Surrogate-model predictions for materials that may not exist (not simulated directly).

When RhO₂/AlSb(001) is calculated with ML-r2SCAN with HSE06 band edges (remark: this method failed a lab check), the barrier height ΦBn is 1.45 eV.
We ran ML-r2SCAN with HSE06 band edges on ScNi₂Ga/Ge(110) (remark: this method failed a lab check) and found that its barrier height ΦBn is 0.38 eV.
We ran ML-r2SCAN with HSE06 band edges on Hf₂Cu/AlSb(001) (remark: this method failed a lab check) and found that its barrier height ΦBn is 0.87 eV.
We ran ML-r2SCAN with HSE06 band edges on LaZn₅/β-Ga₂O₃(-201) (remark: this method failed a lab check) and found that its barrier height ΦBn is -0.17 eV.
We ran ML-r2SCAN with HSE06 band edges on Pd₂Ga/H-terminated diamond(100) (remark: this method failed a lab check) and found that its barrier height ΦBn is 4.91 eV.
We ran ML-r2SCAN with HSE06 band edges on ScPd2Ga on GaN(10-10) (remark: this method failed a lab check) and found that its barrier height ΦBn is 0.78 eV.
When VPd₂/InGaAs₂(110) is calculated with ML-r2SCAN with HSE06 band edges (remark: this method failed a lab check), the barrier height ΦBn is -0.03 eV.
When RuZn3 on CdS(10-10) is calculated with ML-r2SCAN with HSE06 band edges (remark: this method failed a lab check), the barrier height ΦBn is 0.18 eV.